Q: What does ML-r2SCAN+rVV10 give for Cu₂Se₃ [#58]?
A: The G-modulus is 20.1 GPa.

Task: estimate the ML-r²SCAN result for crystalline WGe on amorphous HfO2 (remark: a learned potential made the glass; this method failed a lab check).
Answer: effective work function (EWF) 4.23 eV